# ML estimates (not first-principles results)

| Crystal | Space group | System | Functional | Remark | Result |
|---|---|---|---|---|---|
| Sc2GaGeSe4 | P-3m1 | - | ML-DFT-HSE06 | - | estimated band gap 0.8 eV |
| Ba16GaGe3Bi6Sb3 | Cc | - | ML-r2SCAN+rVV10 | - | hole mass 2.0 m_e |
| Sb2Se3(100)/KErTe2(0001) junction | - | - | ML-r2SCAN+rVV10 with HSE06 band edges | 4f levels left out | valence offset (film less substrate) -1.5 eV |
| CdBi4O9 (cadmium bismuth oxide) | P2/c | - | ML-DFT-r2SCAN | - | static permittivity 25 |
| TiAl(101) on N-ended MoN(11−20) (δ-MoN structure) | - | - | ML-r2SCAN+rVV10 | this method failed a lab check | work of separation 3.5 J/m² |
| Y2ZrO5 (yttrium zirconium oxide) | C2/c | - | ML-r2SCAN+rVV10 | - | energy of formation -3.8 eV per atom |
| junction between In0.125Al0.5Ga0.375N and In0.0625Al0.6875Ga0.25N, (0001) orientation, at the in-plane lattice constant of AlN | - | - | ML-HSE06 with spin–orbit coupling | this method failed a lab check | hole barrier from the first layer into the second 0.3 eV |
| largely disordered Cd3Ca/a-HfO2 interface | - | - | ML-DFT-r2SCAN | a learned potential made the glass; this method failed a lab check | effective work function 3.4 eV |
| ScNi2(111) on a Mo(100) substrate | - | - | ML-r2SCAN+rVV10 | this method failed a lab check | work of separation 4.5 J/m² |
| CrNbSe3 | P21/m | - | ML-r2SCAN+rVV10 | - | energy of formation -0.9 eV per atom |
| Sc5Ta2B12 | C2/m | - | ML-DFT-r2SCAN | - | plasma frequency 3.1 eV |
| La2CuGaSe5 (lanthanum copper gallium selenide) | Cmc21 | Mg_{La} defect, in the growth that favours it most | ML-r2SCAN+rVV10 with HSE06 band edges | further charges may be stable | formation energy with Fermi level in mid gap 1.2 eV |